Neural-network predictions for real and hypothetical materials (not simulated directly):

- AgPdF3 (space group R-3c): ML-r2SCAN electron effective mass 1.66 mₑ